Approximate values: calculated results with some random noise added.

For In on Cd's site next to a vacancy of Cd in zinc-blende CdTe (F-43m), the metastable trap level E_t − E_v (0/1-) at the approximate hybrid DFT (HSE06) level of theory is about 0.42 eV.
The conduction-band edge of Al0.4375Ga0.5625As0.4375P0.5625 above that of In0.8125Ga0.1875P for the interface of In0.8125Ga0.1875P with Al0.4375Ga0.5625As0.4375P0.5625 on GaAs(001), according to approximate HSE06 with spin–orbit coupling, is about 0.07 eV.
Modelling TiZn2/Ge(001) (remark: this method failed its lab check) with approximate r²SCAN with HSE06 band edges, one finds that the hole injection barrier is 0.5 eV.
The trap level E_t − E_v (1-/2-) that approximate PBE0 assigns to a lanthanum atom occupying an aluminum lattice site complexed with a carbon atom occupying an aluminum lattice site in alpha-alumina is 5.49 eV.
Entry for diffusion of titanium-site germanium via titanium vacancies in C54 titanium disilicide: approximate DFT (r2SCAN) upper bound on the 3D migration barrier = 3.92 eV.
